Machine-learning estimates, not calculations

HfO2 (space group Pca21), Ta on Hf's site next to Te on O's site; estimated HSE06; pairing energy (Ta$_{Hf}^{•}$ + Te$_{O}^{••}$ -> (Ta$_{Hf}$–Te$_{O}$)$^{•••}$, isolated defects minus complex) 0.16 eV